Machine-learning estimates for real and hypothetical materials.

CaSnO3/SrTiO3 heterojunction on La0.5Y0.5ScO3(001) by an ML model of a dielectric-dependent hybrid+SOC (remark: this method failed a lab check) → hole barrier from the first layer into the second -1.09 eV
KTaO3/NaSbO3 heterojunction on BaSnO3(001) by an ML model of a dielectric-dependent hybrid+SOC (remark: this method failed a lab check) → hole barrier from the first layer into the second 0.33 eV
Sr0.5Pb0.5Zr0.75Ti0.25O3/SrZrO3 heterojunction on Ba0.5Pb0.5Sn0.5Ti0.5O3(001) by an ML model of a dielectric-dependent hybrid+SOC (remark: this method failed a lab check) → hole barrier from the first layer into the second 1.30 eV
Pb0.5Ba0.5TiO3/SrSnO3 heterojunction on SrTiO3(001) by an ML model of a dielectric-dependent hybrid+SOC (remark: this method failed a lab check) → hole barrier from the first layer into the second 1.77 eV
PbTiO3/LaInO3 on SrZr0.5Hf0.5O3(001) by an ML model of a dielectric-dependent hybrid+SOC (remark: this method failed a lab check) → hole barrier from the first layer into the second 0.98 eV
BaTiO3/PbTi0.75Zr0.25O3 heterojunction on SmScO3(001) by an ML model of a dielectric-dependent hybrid+SOC (remark: this method failed a lab check) → hole barrier from the first layer into the second -0.70 eV
BiGaO3/KNbO3 on SrTiO3(001) by an ML model of a dielectric-dependent hybrid+SOC (remark: this method failed a lab check) → hole barrier from the first layer into the second 0.84 eV
LaScO3/Ba0.5Pb0.5Sn0.25Ti0.75O3 on YLuO3(001) by an ML model of a dielectric-dependent hybrid+SOC (remark: this method failed a lab check) → hole barrier from the first layer into the second -0.54 eV
Pb0.5Ba0.5SnO3/KSb0.5Ta0.5O3 heterojunction on LaSc0.25In0.75O3(001) by an ML model of a dielectric-dependent hybrid+SOC (remark: this method failed a lab check) → hole barrier from the first layer into the second 0.27 eV
β-Al0.75In0.5Ga0.75O3/β-AlIn0.25Ga0.75O3 on β-Ga2O3(001) by an ML model of a dielectric-dependent hybrid+SOC (remark: this method failed a lab check) → hole barrier from the first layer into the second 0.25 eV
Pb0.5Ca0.5SnO3/Sr0.5Pb0.5Hf0.5Ge0.5O3 heterojunction on LaGaO3(001) by an ML model of a dielectric-dependent hybrid+SOC (remark: this method failed a lab check) → hole barrier from the first layer into the second 0.02 eV
KTaO3/Ba0.5Ca0.5Zr0.25Hf0.75O3 heterojunction on SrTiO3(001) by an ML model of a dielectric-dependent hybrid+SOC (remark: this method failed a lab check) → hole barrier from the first layer into the second 0.04 eV
β-AlGaO3/β-In0.5Al0.5GaO3 heterojunction on β-Al0.5Ga1.5O3(010) by an ML model of a dielectric-dependent hybrid+SOC (remark: this method failed a lab check) → hole barrier from the first layer into the second -0.27 eV
β-Ga1.75In0.25O3/β-AlGa0.5In0.5O3 heterojunction on β-Al0.25In0.25Ga1.5O3(001) by an ML model of a dielectric-dependent hybrid+SOC (remark: this method failed a lab check) → hole barrier from the first layer into the second 0.02 eV
LaY0.75Ga0.25O3/CaSn0.5Hf0.5O3 heterojunction on K0.5Na0.5NbO3(001) by an ML model of a dielectric-dependent hybrid+SOC (remark: this method failed a lab check) → hole barrier from the first layer into the second 0.73 eV
NaNbO3/Pb0.5Sr0.5TiO3 heterojunction on NdScO3(001) by an ML model of a dielectric-dependent hybrid+SOC (remark: this method failed a lab check) → hole barrier from the first layer into the second -0.81 eV
Ca0.5Sr0.5TiO3/NaNbO3 heterojunction on LaGaO3(001) by an ML model of a dielectric-dependent hybrid+SOC (remark: this method failed a lab check) → hole barrier from the first layer into the second 0.30 eV
β-In0.25Al0.75YO3/β-In0.5Al1.5O3 heterojunction on β-Al1.25Ga0.75O3(010) by an ML model of a dielectric-dependent hybrid+SOC (remark: this method failed a lab check) → hole barrier from the first layer into the second 0.23 eV
β-Al1.25Ga0.75O3/β-Al0.75In0.25GaO3 on β-Al1.25Ga0.75O3(−201) by an ML model of a dielectric-dependent hybrid+SOC (remark: this method failed a lab check) → hole barrier from the first layer into the second -0.43 eV
LaGa0.75Sc0.25O3/KTaO3 on LaScO3(001) by an ML model of a dielectric-dependent hybrid+SOC (remark: this method failed a lab check) → hole barrier from the first layer into the second -0.03 eV
β-Ga1.25Al0.75O3/β-Al1.25In0.5Ga0.25O3 heterojunction on β-Al0.25Ga1.75O3(001) by an ML model of a dielectric-dependent hybrid+SOC (remark: this method failed a lab check) → hole barrier from the first layer into the second 0.00 eV
BiSc0.25Al0.75O3/NaSbO3 heterojunction on KTaO3(001) by an ML model of a dielectric-dependent hybrid+SOC (remark: this method failed a lab check) → hole barrier from the first layer into the second 1.19 eV
β-Al0.5In0.25Ga1.25O3/β-Ga1.5Al0.5O3 heterojunction on β-Al0.5Ga1.5O3(010) by an ML model of a dielectric-dependent hybrid+SOC (remark: this method failed a lab check) → hole barrier from the first layer into the second 0.06 eV
PbZrO3/Ba0.5Ca0.5Sn0.75Ge0.25O3 heterojunction on SrTiO3(001) by an ML model of a dielectric-dependent hybrid+SOC (remark: this method failed a lab check) → hole barrier from the first layer into the second 1.57 eV